Machine-learning estimates, not calculations

When Y2BiO2 (001) (I4/mmm) on top of AgAlTe2 (101) (I-42d) is calculated with ML-estimated r2SCAN+rVV10 (remark: this method failed a lab check: work of separation), the interfacial work of separation is 1.96 J/m2.
When LaB6 (111) (Pm-3m) on top of LaNi2 (110) (Fd-3m) is calculated with ML-estimated r2SCAN+rVV10, the interfacial work of separation is 2.42 J/m2.
We ran ML-estimated r2SCAN+rVV10 on Er (10-10) (P6_3/mmc) on top of ZrIr3 (100) (Pm-3m) and found that its interfacial work of separation is 4.91 J/m2.
We ran ML-estimated r2SCAN+rVV10 on Ibam V6Si5(010) on Fm-3m RbI(100) (remark: this method failed a lab check: work of separation) and found that its interfacial work of separation is 0.38 J/m2.
We ran ML-estimated r2SCAN+rVV10 on Y5Si3 (0001) (P6_3/mcm) on top of Re (0001) (P6_3/mmc) and found that its interfacial work of separation is 3.52 J/m2.
We ran ML-estimated r2SCAN+rVV10 on CoGa3 (001) (P4_2/mnm) on top of NdSb (100) (Fm-3m) and found that its interfacial work of separation is 1.87 J/m2.
We ran ML-estimated r2SCAN+rVV10 on ZrB12 (100) (Fm-3m) on top of Mg (0001) (P6_3/mmc) and found that its interfacial work of separation is 2.47 J/m2.
We ran ML-estimated r2SCAN+rVV10 on Ni2In3 (0001) (P-3m1) on top of BaTe2 (100) (I4/mcm) (remark: this method failed a lab check: work of separation) and found that its interfacial work of separation is 1.1 J/m2.
We ran ML-estimated r2SCAN+rVV10 on CuTe (001) (Pmmn) on top of AgTcO4 (101) (I4_1/a) (remark: this method failed a lab check: work of separation) and found that its interfacial work of separation is 0.45 J/m2.
We ran ML-estimated r2SCAN+rVV10 on Ti2AlC (0001) (P6_3/mmc) on top of LaSeF (0001) (P6_3/mmc) (remark: this method failed a lab check: work of separation) and found that its interfacial work of separation is 1.32 J/m2.
When R-3c LaCuO3(11-20) on Pnnm CaBr2(110) is calculated with ML-estimated r2SCAN+rVV10 (remark: this method failed a lab check: work of separation), the interfacial work of separation is 0.74 J/m2.
We ran ML-estimated r2SCAN+rVV10 on MgCu2 (110) (Fd-3m) on top of Zr (0001) (P6_3/mmc) and found that its interfacial work of separation is 3.28 J/m2.
When RuB2 (100) (Pmmn) on top of RbErS2 (0001) (R-3m) is calculated with ML-estimated r2SCAN+rVV10 (remark: this method failed a lab check: work of separation), the interfacial work of separation is 0.37 J/m2.
We ran ML-estimated r2SCAN+rVV10 on LiGa (111) (Fd-3m) on top of Ru (0001) (P6_3/mmc) and found that its interfacial work of separation is 2.64 J/m2.
When CuAu3 (100) (Pm-3m) on top of Ta3B2 (100) (P4/mbm) is calculated with ML-estimated r2SCAN+rVV10, the interfacial work of separation is 3.86 J/m2.
We ran ML-estimated r2SCAN+rVV10 on VN (100) (Fm-3m) on top of Ge (100) (Fd-3m) (remark: this method failed a lab check: work of separation) and found that its interfacial work of separation is 1.53 J/m2.